Machine-learning estimates, not calculations

According to ML-r2SCAN+rVV10, WSi₂ (101) (I4/mmm) on a Sc₂O₂S (0001) (P6₃/mmc) substrate (remark: this method failed a lab check: work of separation) has a separation work of 0.9 J/m².
According to ML-r2SCAN+rVV10, Mo (110) (Im3̄m) on an YMg (110) (Pm3̄m) substrate has a separation work of 3.1 J/m².
At the ML-r2SCAN+rVV10 level, Cmcm YGe3(010) on F-43m TiNiSn(110) (remark: this method failed a lab check: work of separation) shows a separation work of 2.9 J/m².
At the ML-r2SCAN+rVV10 level, CsCl (110) (Pm3̄m) on a PbS (100) (Fm3̄m) substrate shows a separation work of 0.3 J/m².
At the ML-r2SCAN+rVV10 level, Ba₂TiO₄ (001) (P2₁/c) on a Sm₂O₂Se (011̄1) (P3̄m1) substrate shows a separation work of 0.8 J/m².
At the ML-r2SCAN+rVV10 level, Hf₂Ge (101) (I4/mcm) on a HfB₂ (112̄0) (P6/mmm) substrate shows a separation work of 3.8 J/m².
According to ML-r2SCAN+rVV10, Th (111) (Fm3̄m) on a BAs (110) (F4̄3m) substrate (remark: this method failed a lab check: work of separation) has a separation work of 2.8 J/m².
According to ML-r2SCAN+rVV10, Ti₂AlN (0001) (P6₃/mmc) on a VRh₃ (111) (Pm3̄m) substrate has a separation work of 5.5 J/m².
At the ML-r2SCAN+rVV10 level, P42/mnm RuO2(110) on P4/mmm MnIr(101) shows a separation work of 3 J/m².
At the ML-r2SCAN+rVV10 level, Co₂MnSi (111) (Fm3̄m) on an YSi₂ (112̄0) (P6/mmm) substrate shows a separation work of 4.2 J/m².
According to ML-r2SCAN+rVV10, P6/mmm La10Si8O3(10-10) on P63/mmc ZrNi3(0001) has a separation work of 2.8 J/m².
According to ML-r2SCAN+rVV10, BaNbO₃ (110) (Pm3̄m) on an AgAlO₂ (101̄0) (P6₃/mmc) substrate (remark: this method failed a lab check: work of separation) has a separation work of 0.9 J/m².